ML estimates for real and hypothetical materials (not simulated directly):

Calculations on Si0.48Mg0.42Sr0.1O1.48 glass with an ML model of a learned potential yield a density of 2.9 g/cm³.